| Crystal | Symmetry | Theory | Result |
|---|---|---|---|
| UAu3K2Se5 | No. 63 | ML-r2SCAN meta-GGA | vibrational free energy (1000 K) -528 meV/atom |
| CuInAl4MgTe9 | No. 111 | ML-r2SCAN+rVV10 | electron mass (along c) 0.50 m_e |
| MnP4O12 | Pbcn | ML-r2SCAN+U | lead of parallel spins over the best other order -1 meV per magnetic atom |
| ScPu2O6 | Immm | ML-r2SCAN meta-GGA | size of the spin polarisation at Fermi level 100.0 % |
| Sr6Sc2Ga4O15 | C2 | ML-r2SCAN meta-GGA | largest longitudinal g 21 mV m/N |
| FeCuON | P4/nmm | ML-r2SCAN meta-GGA | reflectance (dip in reflectance) 30.6 % |
| Ni2GeTe2 | No. 194 | ML-r2SCAN+rVV10 | daylight through a 10 nm film 24.6 % |
| Co2Ba5As4 | No. 6 | ML-r2SCAN meta-GGA | zero point energy 20.3 meV/atom |